Estimated by a model fitted to DFT

{"formula": "monoclinic HfO2", "sg": "P21/c", "case": "one N atom in an interstitial position and a single Co interstitial side by side", "xc": "ML-predicted HSE06", "remark": "shallow levels aren't counted", "-2/-3 level relative to the VBM [eV]": 4.89}